# Surrogate-model predictions for real and hypothetical materials (not calculations)

| Compound | Symmetry | Case | Method | Remark | Result |
|---|---|---|---|---|---|
| Os(0001) bonded to anti-rutile-type Ti2N(101) | - | - | ML-r2SCAN+rVV10 | this method failed a lab check | W_sep 4.0 J m⁻² |
| O8 Pb1 Sr7 | Fm-3m | - | ML-r2SCAN+rVV10 | - | m_e* 0.7 m_e |
| non-crystalline GeSiSbTe (atomic ratio Ge:Si:Sb:Te = 17:21:18:44) | - | - | ML-r²SCAN | a learned potential made the glass | static relative permittivity 21 |
| amorphous Mo84Sn10K6 oxide | - | - | ML-r²SCAN | a learned potential made the glass | static relative permittivity 12 |
| Be1 F6 Mn2 | Pnma | neutral Mn vacancy, μ_Mn at the Mn-rich limit | ML-r2SCAN+U+rVV10 | - | defect formation energy 5.8 eV |
| Ag4 Ga1 Ni2 | P-1 | - | ML-r²SCAN | - | formation energy 0.0 eV atom⁻¹ |
| Nb14MoIr | P4/mmm | - | ML-r²SCAN | - | K_0 196 GPa |
| Zn0.6875Mg0.3125S0.4375Se0.5625/ZnSe0.3125Te0.6875 heterojunction grown on GaAs(001) | - | - | ML-HSE06 with spin–orbit coupling | this method failed a lab check | CBM of ZnSe0.3125Te0.6875 relative to Zn0.6875Mg0.3125S0.4375Se0.5625 0.3 eV |
| Ba2SnO3 | P21/c | (10-4) surface, from the bulk band edges | ML-HSE06 | - | VBM depth below vacuum 3.7 eV |
| Co1 F4 O2 | P-1 | - | ML-r2SCAN+U+rVV10 | - | predicted band gap 0.5 eV |
| F2 O1 Zr6 | Pnnm | (101) face | ML-r²SCAN | - | specific surface energy 1.5 J m⁻² |
| TiIr/CdSe(0001) stack | - | - | ML-r²SCAN | - | interfacial energy per unit area (γ_int) 0.3 J m⁻² |